Machine-learning estimates, not calculations

When Cr migration by the interstitial mechanism in ZrO2 (space group P21/c) (monoclinic, charge +2) is calculated with ML-HSE06, the migration barrier is 2.67 eV.